Machine-learning estimates, not calculations

* monoclinic CuAl (001)/tetragonal BaWO4 (001): ML-estimated r2SCAN+rVV10 (remark: this method failed a lab check: work of separation) work of interfacial separation 0.9 J m⁻²
* hexagonal Tb (0001)/hexagonal AlN (0001)A: ML-estimated r2SCAN+rVV10 (remark: this method failed a lab check: work of separation) work of interfacial separation 3.87 J m⁻²
* tetragonal Zr3Si (110)/hexagonal Hf5Ge3 (10-10): ML-estimated r2SCAN+rVV10 work of interfacial separation 4.07 J m⁻²
* P6/mmm YGa2(11-20) on Immm Nb3B4(101): ML-estimated r2SCAN+rVV10 work of interfacial separation 3.51 J m⁻²